Source of all values: a machine-learned model estimating the named method's output, not calculations or measurements. Some random noise has been added.

The ML-r2SCAN+rVV10 data give the work of separation for Ag (111)/baddeleyite-structured HfO$_2$ (001) with S at a coverage of 0.45 ML between film and substrate (remark: this method failed a lab check: a work of adhesion's change between two substrates) as 0.38 J/m2.
With exchange and correlation described by ML-r2SCAN+rVV10, the relaxed separation work (lower of the values for leaving the impurity on the film or on the substrate) for the CuAu (101)/C54-structured TiSi$_2$ (111) interface after the addition of 3.0e14 C atoms per square centimetre (remark: this method has passed no lab check, and failed one on pairs that react) is about 2.1 J/m2.
The predicted work of separation (relaxed, with the impurity staying on whichever surface gives the lower energy) for Rh (001)/polar orthorhombic hafnia-structured ZrO$_2$ (100) with O at 1/3 monolayer coverage between film and substrate (remark: this method failed a lab check: a work of adhesion's change between two substrates), using ML-r2SCAN+rVV10, is 2.2 J/m2.
In ML-r2SCAN meta-GGA, the relaxed interfacial work of separation associated with an overlayer of Cd (0001) on BaWO$_4$ (001) with a sheet density of 3.2e14 Zr atoms per cm² at the buried interface (remark: not checked against measurements) is 0.5 J/m2.
The ML-r2SCAN+rVV10 result for the work of adhesion (energy per area to part the interface into relaxed surfaces, leaving the impurity where the energy is lower) of CoAl (110)/ε-TaN-structured TaN (11$\bar{2}$0) with 1.4e15 atoms/cm² of F between film and substrate (remark: this method has passed no lab check, and failed one on pairs that react) is 0.7 J/m2.
Modelling the Zn (0001)/C-terminated WC (0001) junction incorporating C at a dose of 5.9e14 cm^-2 (remark: this method has passed no lab check, and failed one on pairs that react) with ML-r2SCAN+rVV10, one finds that the work of separation is 1.4 J/m2.
Within ML-r2SCAN+rVV10, the relaxed separation work (lower of the values for leaving the impurity on the film or on the substrate) for VSi-terminated V$_3$Si (001) covered first with a sheet density of 6.9e14 H atoms per cm² and then with Al$_3$Sc (111) (remark: this method has passed no lab check, and failed one on pairs that react) comes to 2.3 J/m2.
Going by ML-r2SCAN+rVV10, the work of separation for Cr (110) on Y$_2$SiO$_5$ (001) with F at 0.12 monolayer coverage where the two meet (remark: this method failed a lab check: a work of adhesion's change between two substrates) should be 1.41 J/m2.
